Wherever a method is named below, the value is a machine-learned estimate of what it would give, not a calculation or measurement. Some random noise has been added.

Based on surrogate r2SCAN, the work of separation (relaxed separated slabs minus the joined interface, per unit area, with the impurity on its preferred side) for the Os(0001)/anti-CdI2-type Ta2C(01-12) junction incorporating C at 0.71 monolayer coverage (remark: not checked against measurements) is estimated at about 2.6 J/m2.
Property: work of separation (relaxed separated slabs minus the joined interface, per unit area, with the impurity on its preferred side); system: ZrO2(101) (tetragonal zirconia structure) coated with Os(0001), with P at a dose of 8.8e14 cm^-2 at the boundary (remark: this method failed a lab check: a work of adhesion's change between two substrates); surrogate r2SCAN+rVV10 value: 1.23 J/m².
For an extra Cu atom between lattice sites immediately neighbouring the Sb-on-Hf substitution in Hf0.5Zr0.5O2 in hafnia's polar orthorhombic form, with Hf and Zr in alternate (001) planes (remark: all defects neutral), the defect-defect binding energy at the surrogate HSE06 level of theory is 0.79 eV.
Checked the surrogate r2SCAN+rVV10 relaxed separation work (lower of the values for leaving the impurity on the film or on the substrate) for the Zr(0001)/FeB-type TiSi(110) interface after the addition of Mn at an areal density of 6.1 nm^-2 (remark: this method has passed no lab check, and failed one on pairs that react) and got about 3.7 J/m2.
The surrogate HSE06 number for the pair binding energy of one Ga atom in place of a host Ge atom as a nearest neighbour of Au at an interstitial site in germanium (remark: all defects neutral) is 0.7 eV.
Within surrogate r2SCAN, the best-site segregation energy (interface minus semiconductor interior) for the Be-on-Ge substitution at the buried interface of Pd (fcc)-covered Ge(001) (remark: an idealized interface) comes to -1.3 eV.
Based on surrogate r2SCAN, the best-site segregation energy (interface minus semiconductor interior) for P substituting for Si at the junction of Yb (fcc) and Si(110) (remark: an idealized interface) is estimated at about -1.3 eV.
We consider a pair of adjacent defects in HfSiO4 comprising the F interstitial and a single Cl interstitial, for which the surrogate HSE06 pair binding energy (neutral charge states, negative if unbound) is 2.3 eV.
What does surrogate HSE06 give for the neutral-pair binding energy (positive when the pair is more stable than its separate neutral parts) of a single Co atom replacing Si adjacent to Sn substituting for Si in Si? 0.12 eV.
In surrogate HSE06, the neutral-pair binding energy associated with a pair of adjacent defects in 3C-SiC comprising one Ru atom in an interstitial position and one Ru atom in place of a host Si atom is 2.1 eV.
In the surrogate HSE06 description of monolayer WS2 containing the Mo_W substitutional defect and a single Sc adatom as nearest neighbours, the pair binding energy (neutral charge states, negative if unbound) is about 1.7 eV.
With surrogate r2SCAN, the work of separation after relaxation for the interface between Au(111) and ζ-Fe2N-type W2C(111) containing 8.2 Zr atoms per square nanometre (remark: not checked against measurements) is 3.5 J/m2.
Next is the Cl interstitial at the plane of contact between Y2Au and Si(001) (remark: an idealized interface), where surrogate r2SCAN puts the solute segregation energy (energy with the dopant at its preferred interface site less that with it in the semiconductor) at -5.72 eV.
With surrogate r2SCAN, the interfacial segregation energy (energy at the preferred interface site, taking the semiconductor interior as zero) for the Cu_i defect sitting between the V3Ir film and the Si(001) surface (remark: an idealized interface) is about -1.66 eV.
At the surrogate r2SCAN level, the energy of segregation (dopant at the optimal interface site minus dopant in the semiconductor) for the amorphous Sc0.8Y0.2O1.5/Si(001) interface with the Ag_i defect (remark: an idealized interface; a learned potential made the glass) is about -1.25 eV.
